Formula; Space group; Method; Predicted band-gap energy [eV]
Hf8NiGe2PdS4; P1; ML-r2SCAN; 0.00